Ta10SeO3 (space group P4mm) by ML-r2SCAN+rVV10 => shear modulus 74 GPa